compound & space group & case & functional & migration barrier [eV] \\
\hline
AgH3C5O3S & P-1 & Ag migration by the vacancy mechanism, charge: 1, path: the easiest & ML-HSE06 on a learned potential's paths & 0.7 \\
Sc2Pt2O7 & Fd-3m & scandium vacancy migration, ion charge: 3, path: the easiest & ML-HSE06 on a learned potential's paths & 2.3 \\
Zn5Ag2 & R-3m & zinc vacancy migration, path: the easiest & ML-r²SCAN on a learned potential's paths & 0.3 \\
BAlN2 & P3m1 & Al migration by the vacancy mechanism, charge: 3, path: the easiest & ML-r²SCAN on a learned potential's paths & 2.1 \\